Neural-network predictions for materials that may not exist

Formula, Method, Remark, Valence band offset (first layer relative to the second layer) [eV]
β-Al0.5In0.25Ga1.25O3/β-Al1.25In0.5Ga0.25O3 on β-Al0.5Ga1.5O3(010), an ML model of a dielectric-dependent hybrid with spin–orbit coupling, this method failed a lab check, 0.2
PbZrO3/Ba0.5Pb0.5SnO3 on BaSnO3(001), an ML model of a dielectric-dependent hybrid with spin–orbit coupling, this method failed a lab check, 0.9
PbZrO3/Sr0.5Pb0.5Hf0.5Ti0.5O3 interface on a (001) NdScO3 substrate, an ML model of a dielectric-dependent hybrid with spin–orbit coupling, this method failed a lab check, 0.0
BaTiO3/PbHf0.5Ge0.5O3 interface on a (001) PbZrO3 substrate, an ML model of a dielectric-dependent hybrid with spin–orbit coupling, this method failed a lab check, -0.4